ML-HSE06 + spin-orbit coupling predicts that the interface of InAlP (93.75% In) with AlAsSb (81.25% Sb), pseudomorphic on InP(001) (remark: this method failed a lab check) has a valence band offset ΔEv (positive if lower in the second layer) of -0.8 eV.
ML-HSE06 + spin-orbit coupling gives the interface of In0.6875Ga0.3125As0.5625P0.4375 with InAsP (75% P), pseudomorphic on InP(001) (remark: this method failed a lab check) a valence band offset ΔEv (positive if lower in the second layer) of 0.1 eV.